La3CoWO6S3 (P63/m) by ML-r²SCAN -> mean electron effective mass 3.4 m_e
PdS$_{6}$Br$_{2}$ (P$\bar{1}$) by ML-r2SCAN+rVV10 -> mean electron effective mass 1.64 m_e
Mn$_{3}$KAg$_{2}$F$_{12}$ (C2/c) by ML-r2SCAN+U -> mean electron effective mass 6.2 m_e
Gd2CoF8 (Pm) by ML-r2SCAN+U -> mean electron effective mass 43 m_e
BaBiZnF7 (P21/c) by ML-r2SCAN+rVV10 -> mean electron effective mass 2.33 m_e
ordered RbI$_{0.75}$Br$_{0.25}$ (Cmmm) by ML-r2SCAN+rVV10 -> mean electron effective mass 0.36 m_e
In2GaAlSe6 (C2/c) by ML-r2SCAN+rVV10 -> mean electron effective mass 0.268 m_e
MgSbTe$_{2}$I (R$\bar{3}$m) by ML-r²SCAN -> mean electron effective mass 0.255 m_e
C$_{15}$H$_{9}$BrN$_{2}$O (P$\bar{1}$) by ML-r2SCAN+rVV10 -> mean electron effective mass 5.9 m_e
ZnMg$_{3}$P$_{8}$O$_{16}$ (C2/m) by ML-r2SCAN+U -> mean electron effective mass 1.95 m_e
CdSrSe$_{2}$ (C2) by ML-r2SCAN+rVV10, without spin-orbit coupling, over all directions -> mean electron effective mass 0.239 m_e
TiCoKSe$_{3}$ (P2$_{1}$/m) by ML-r2SCAN+rVV10 -> mean electron effective mass 1.21 m_e
TlSi$_{2}$Ge$_{2}$Te$_{6}$Se (P$\bar{1}$) by ML-r2SCAN+rVV10 -> mean electron effective mass 0.54 m_e
CoGeB$_{2}$O$_{6}$ (R$\bar{3}$) by ML-r²SCAN -> mean electron effective mass 14.3 m_e
Sr$_{3}$SbN (P6$_{3}$/mmc) by ML-r2SCAN+rVV10 -> mean electron effective mass 0.35 m_e
WGa$_{3}$N$_{5}$ (Pnnm) by ML-r²SCAN -> mean electron effective mass 0.64 m_e
BaGeS$_{2}$ (Pmn2$_{1}$) by ML-r2SCAN+rVV10 -> mean electron effective mass 0.50 m_e
InPNCl$_{5}$ (P$\bar{1}$) by ML-r2SCAN+rVV10 -> mean electron effective mass 1.34 m_e
F$_{4}$Te$_{3}$ (Pnnm) by ML-r2SCAN+rVV10 -> mean electron effective mass 0.87 m_e
PuLi$_{2}$O$_{4}$ (P2/m) by ML-r²SCAN -> mean electron effective mass 4.1 m_e
MoSn$_{4}$Ce$_{4}$Ba$_{2}$O$_{19}$ (P1) by ML-r²SCAN -> mean electron effective mass 16.1 m_e
Mn$_{2}$Na$_{14}$O$_{9}$ (P$\bar{3}$) by ML-r2SCAN+U -> mean electron effective mass 0.40 m_e
Ag$_{3}$CdMgYF$_{14}$ (Cm) by ML-r²SCAN -> mean electron effective mass 8.2 m_e
InFe2S4F (C2/m) by ML-r2SCAN+rVV10 -> mean electron effective mass 3.4 m_e